{"formula": "Sn10H10Cl2N2OSe", "sg": "P-1", "xc": "ML-r2SCAN+SOC", "valence spin splitting [meV]": 0.00}